| compound | method | remark | modulus of elasticity in tension [GPa] |
|---|---|---|---|
| amorphous SiC:H (35 at.% Si, 31 at.% C and 34 at.% H, ρ = 2.415 g/cm³) | ML-r2SCAN+rVV10 | a learned potential made the glass | 182 |
| amorphous Si₂₃.₇B₈.₆Ba₂.₂Ca₁.₄O₆₄ | ML-r2SCAN+rVV10 | a learned potential made the glass | 50.2 |
| amorphous B45N48O7 at 2.637 g/cm³ | ML-r2SCAN+rVV10 | a learned potential made the glass | 262 |
| amorphous In9Te91 | ML-r2SCAN+rVV10 | a learned potential made the glass | 20.2 |
| amorphous SiB₂.₁₁₁C₀.₂₇₈N₂.₁₆₇ (ρ = 2.301 g/cm³) | ML-r2SCAN+rVV10 | a learned potential made the glass | 175 |
| amorphous Ge45Se55 | ML-r2SCAN+rVV10 | a learned potential made the glass | 25.7 |
| amorphous SiB₀.₅₈₉N₀.₁₉₆ (ρ = 2.968 g/cm³) | ML-r2SCAN+rVV10 | a learned potential made the glass | 215 |
| amorphous WFeIr (atomic ratio W:Fe:Ir = 59:21:20) | ML-r2SCAN | a learned potential made the glass; the modulus is about 15% above a fully relaxed glass's | 203 |
| amorphous InMnSi (atomic ratio In:Mn:Si = 32:6:62, ρ = 2.097 g/cm³) | ML-r2SCAN+rVV10 | a learned potential made the glass | 77 |
| amorphous Se80B20 oxynitride with 55% N | ML-r2SCAN+rVV10 | a learned potential made the glass | 35.7 |
| amorphous LuSeS (atomic ratio Lu:Se:S = 71:24:5) | ML-r2SCAN+rVV10 | a learned potential made the glass | 67 |
| amorphous Ta₂₁.₇Al₇.₄Ti₁.₉O₆₉ | ML-r2SCAN+rVV10 | a learned potential made the glass | 96 |
| amorphous In₃₈Bi₂O₆₀ | ML-r2SCAN+rVV10 | a learned potential made the glass | 104 |
| amorphous FeScB (atomic ratio Fe:Sc:B = 68:11:21) | ML-r2SCAN | a learned potential made the glass; the modulus is about 15% above a fully relaxed glass's | 147 |
| amorphous Nb95B5 at 3.311 g/cm³ | ML-r2SCAN+rVV10 | a learned potential made the glass | 244 |
| amorphous SiNO (atomic ratio Si:N:O = 34:52:14, ρ = 2.877 g/cm³) | ML-r2SCAN+rVV10 | a learned potential made the glass | 266 |
| amorphous Si–Ca–O–N (33 at.% Si, 3.3 at.% Ca, 52.9 at.% O and 10.8 at.% N) | ML-r2SCAN+rVV10 | a learned potential made the glass | 89 |
| amorphous W–Al–O–N (29.4 at.% W, 1.9 at.% Al, 24 at.% O and 44.7 at.% N) | ML-r2SCAN+rVV10 | a learned potential made the glass | 125 |
| amorphous Si₁₇.₆P₈B₇.₇O₆₆.₇ | ML-r2SCAN+rVV10 | a learned potential made the glass | 51.7 |
| amorphous In30P11Ga59 | ML-r2SCAN+rVV10 | a learned potential made the glass | 57 |
| amorphous Hf₁₉.₈Al₉La₇.₂O₆₄ | ML-r2SCAN+rVV10 | a learned potential made the glass | 128 |
| amorphous Sn₂₄.₅Ga₆.₅Zn₅.₁O₆₃.₉ | ML-r2SCAN+rVV10 | a learned potential made the glass | 126 |
| amorphous SbTeSe (atomic ratio Sb:Te:Se = 34:49:17) | ML-r2SCAN+rVV10 | a learned potential made the glass | 20.4 |
| amorphous Si–Al–Y–B–O–N (24 at.% Si, 10 at.% Al, 4.4 at.% Y, 1.6 at.% B, 36 at.% O and 24 at.% N) | ML-r2SCAN+rVV10 | a learned potential made the glass | 143 |
| amorphous C73B11Hf16 | ML-r2SCAN | a learned potential made the glass; the modulus is about 15% above a fully relaxed glass's | 178 |
| amorphous SiTeSe (atomic ratio Si:Te:Se = 24:34:42) | ML-r2SCAN+rVV10 | a learned potential made the glass | 13.2 |
| amorphous CoZrW (atomic ratio Co:Zr:W = 76:14:10) | ML-r2SCAN | a learned potential made the glass; the modulus is about 15% above a fully relaxed glass's | 149 |
| amorphous W82In18 oxide | ML-r2SCAN+rVV10 | a learned potential made the glass | 40.3 |
| amorphous ZrAsSe (atomic ratio Zr:As:Se = 68:13:19) | ML-r2SCAN+rVV10 | a learned potential made the glass | 99 |
| amorphous Si88Mo12 oxynitride with 11% N | ML-r2SCAN+rVV10 | a learned potential made the glass | 80 |
| amorphous In₂₃.₈Ge₈.₄Al₄.₂Ga₁.₉O₆₁.₇ | ML-r2SCAN+rVV10 | a learned potential made the glass | 104 |
| amorphous NiSiB (atomic ratio Ni:Si:B = 64:22:14) | ML-r2SCAN | a learned potential made the glass; the modulus is about 15% above a fully relaxed glass's | 143 |